| crystal | functional | smallest cross-interface atomic separation [Å] |
|---|---|---|
| ZrNi3(0001) (P6_3/mmc) on TaN(100) (Fm-3m) | ML-r²SCAN+rVV10 | 2.06 |